Task: estimate the ML-DFT-HSE06 result for Nb at the Si position in Si3N4 [#227] (remark: further charges may be stable).
Answer: ε(-/0) − Ev 4.3 eV

Task: estimate the ML-DFT-r2SCAN result for Sr3Ca2Si5 [Pmc21].
Answer: intrinsic resistivity at 300 K 98 micro-ohm cm

Task: estimate the ML-DFT-r2SCAN result for BaIr4In2Sn4 [#121].
Answer: predicted band gap 0.1 eV

Task: estimate the ML-r2SCAN with HSE06 band edges result for TiC on diamond(111) (remark: this method failed a lab check).
Answer: n-type Schottky barrier height 4.3 eV

Q: What does ML-r2SCAN+rVV10 give for NaBaInTe2 [#156]?
A: The effective hole mass is 0.9 m_e.

Task: estimate the ML-DFT-HSE06 result for the (10-14) surface of DyZnPO [R-3m] (from the bulk band edges) (remark: 4f levels left out).
Answer: IP 4.4 eV

Q: What does ML-DFT-r2SCAN give for Zr2Pd3Cu4 [#12]?
A: The plasma frequency ωp is 3.7 eV.

Task: estimate the ML model of the study of adsorption in HSE06+D4 (starting from r2SCAN+rVV10's structures) result for the (10-1) surface of LaAc4Pt4 [C2/m].
Answer: E_ads(H) from HSE06+D4 -0.6 eV

Task: estimate the ML-DFT-r2SCAN result for Ni7Sn8 [#10].
Answer: enthalpy of formation -0.2 eV/atom

Task: estimate the ML-r2SCAN with HSE06 band edges result for NbPt2 on α-Ga2O3(0001) (remark: this method failed a lab check).
Answer: n-type Schottky barrier height 0.8 eV

Task: estimate the ML-DFT-r2SCAN result for the (221) face of Cs3VO4 [#198].
Answer: IP 3.9 eV

Task: estimate the ML-DFT-r2SCAN result for the (100) face of YAg2 [#227].
Answer: work function φ 3.5 eV